Learned estimates of DFT results for real and hypothetical materials (not calculations):

We ran ML-DFT-r2SCAN on titanium vanadium germanide (Ti₂V₃Ge) (R3̄m) and found that its shear modulus is 56 GPa.
When the 1L WSSe (S side down)/Fe(100) interface is calculated with ML-r²SCAN+rVV10 with HSE06 band edges (remark: this method failed a lab check), the electron barrier is 0.44 eV.
We ran ML-HSE06 with spin–orbit coupling on In0.1875Al0.8125N/In0.375Al0.625N on Al0.5625Ga0.4375N(0001) (remark: this method failed a lab check) and found that its electron barrier from the first layer into the second is -0.73 eV.
When strontium erbium sulfide (Sr₆Er₃S) (Cmc2₁) is calculated with ML-r²SCAN+rVV10, the shear modulus is 10.6 GPa.
When the (112̄0) facet of calcium germanide (Ca₂Ge) (P6₃/mmc) is calculated with ML-r²SCAN+rVV10, the ionization energy is 2.92 eV.
We ran ML-DFT-r2SCAN on non-crystalline Ga₁₉Sn₁₇.₅O₆₃.₅ (remark: a learned potential made the glass) and found that its static dielectric constant is 13.3.
When Na₃LiICl₃ (P1̄) is calculated with ML-DFT-HSE06, the estimated band gap is 5.36 eV.
When non-crystalline Ti₃₁Ca₃.₄O₆₅.₅ is calculated with ML-r²SCAN with HSE06's shift (remark: a learned potential made the glass; this method failed a lab check), the estimated Tauc gap is 4.07 eV.